Machine-learned estimates follow: all values approximate what the named method would give, and none is a calculation or measurement. Some random noise has been added.

The predicted relaxed separation work for the Mo(110)-on-Ti-ended tetragonal perovskite-type PbTiO3(100) interface carrying 12.2 atoms of S per square nanometre (remark: this method failed a lab check: a work of adhesion's change between two substrates), using ML-r2SCAN+rVV10, is about 0.5 J/m2.
For the Cu(111)/WO3(010) (monoclinic tungsten trioxide structure) junction incorporating a sheet density of 9.0e14 F atoms per cm² (remark: not checked against measurements), ML-r2SCAN gives the relaxed separation work as 0.5 J/m2.
If you need the work of separation after relaxation for the Ag(001)-on-CaF2(111) (fluorite structure) interface carrying 5.6 atoms/nm² of Cl (remark: this method failed a lab check: a work of adhesion's change between two substrates), ML-r2SCAN+rVV10 gives 0.4 J/m².
ML-r2SCAN interfacial work of separation (both surfaces relaxed, impurity retained by the one that binds it more strongly) for an overlayer of Na(110) on fluorite-type SrF2(111) with O at 8.3 atoms per nm² at the buried interface (remark: not checked against measurements): about 0.66 J/m2.
